ML estimates for materials that may not exist (not calculations).

We ran ML-r2SCAN on amorphous Fe67Co22B11 (remark: a learned potential made the glass) and found that its mass density is 7.7 g/cm³.